Estimates for ideal, clean interfaces

cubic TmMg (110) grown on cubic NiMnSb (111) / estimated r²SCAN+rVV10 / work of separation W_sep: 2.6 J/m²